Estimated by a model fitted to DFT

crystal & symmetry & system & theory & remark & E(2-/0) - E_VBM [eV] \\
\hline
α-quartz GeO2 & P3121 & C on O's site next to S on O's site & ML-predicted HSE06 & shallow levels aren't counted & 4.5 \\